| Compound | Space group | Case | Theory | Remark | Result |
|---|---|---|---|---|---|
| PbZr<sub>0.25</sub>Hf<sub>0.75</sub>O<sub>3</sub>/CaZrO<sub>3</sub> interface on Ba<sub>0.5</sub>Pb<sub>0.5</sub>TiO<sub>3</sub>(001) | - | - | an ML model of a dielectric-dependent hybrid with spin–orbit coupling | this method failed a lab check | electron barrier from the first layer into the second 1.95 eV |
| Ti2CF | R-3m | (10-14) surface | ML-RPBE | - | adsorption energy of H by RPBE -0.32 eV |
| CSY<sub>2</sub> | P6<sub>3</sub>/mmc | (10-12) facet | ML-r²SCAN+rVV10 | - | work function 2.67 eV |
| Al<sub>8</sub>B<sub>18</sub>Ga<sub>10</sub>Nb<sub>9</sub>Zn<sub>8</sub> | Cmmm | - | ML-r2SCAN meta-GGA | - | estimated band gap 0.00 eV |